Surrogate-model predictions

monoclinic HfO2 (space group P21/c), Ca on Hf's site next to interstitial N by ML-estimated hybrid DFT (HSE06) (remark: shallow levels aren't counted) -> (+/0) defect level above the top of the valence band 1.61 eV
bixbyite In2O3 (space group Ia-3), La on In's site next to Sn on In's site by surrogate hybrid DFT (HSE06) (remark: shallow levels aren't counted) -> (2+/+) defect level above the top of the valence band 0.14 eV
HZO (HfZrO<sub>4</sub>) (space group Pc), complex of a hafnium vacancy and oxygen-site sulfur, an ordered alloy by ML-estimated hybrid DFT (HSE06) (remark: shallow levels aren't counted) -> (2+/0) defect level above the top of the valence band 2.27 eV
gallium nitride (GaN), complex of interstitial nitrogen and gallium-site beryllium by ML-predicted hybrid DFT (HSE06) (remark: shallow levels aren't counted) -> (0/−) defect level above the top of the valence band 2.65 eV